Machine-learning estimates, not calculations

| Compound | Symmetry | Case | Method | Remark | Result |
|---|---|---|---|---|---|
| BN | F-43m | C on N's site next to Sr on B's site | ML-predicted HSE06 | shallow levels aren't counted | -1/-2 transition level relative to the CBM (downward) 2.24 eV |
| zinc-blende InP | F-43m | F_i-Mn_i pair | surrogate HSE06 | shallow levels aren't counted | +1/0 level below the conduction band minimum 0.6 eV |
| alpha-quartz SiO2 | - | nearest-neighbor pair of a Ga_Si substitution and Cd substituting for Si | surrogate HSE06 | shallow levels aren't counted | energy of the -2/-3 transition below the conduction band bottom 3.28 eV |
| alpha-Al2O3 | R-3c | complex of Nb at a site normally held by Al and substitutional C on the Al site at nearest-neighbour separation | surrogate HSE06 | shallow levels aren't counted | transition level below conduction band (-2/-3) 2.11 eV |
| β-Ga2O3 | - | nearest-neighbor pair of Cu substituting for Ga and Ag on the Ga site | estimated HSE06 | shallow levels aren't counted | distance of the -2/-3 level below the conduction band 1.62 eV |
| wurtzite GaN | P63mc | first-neighbour pair formed by Cu at an interstitial site and B occupying one Ga site | ML-estimated HSE06 | shallow levels aren't counted | +1/-1 level below the conduction band minimum 0.23 eV |
| polar orthorhombic HfO2 | - | 1NN complex of Ta substituting for Hf with the Cd_Hf substitutional defect | ML-HSE06 | shallow levels aren't counted | ε(-5/-6) measured down from the conduction band edge 0.23 eV |
| Hf0.5Zr0.5O2 in hafnia's polar orthorhombic form, with Hf and Zr in alternate (001) planes | - | Lu on Hf's site next to N on O's site | ML-estimated HSE06 | shallow levels aren't counted | CBM-referenced depth of ε(+4/+3) 4.35 eV |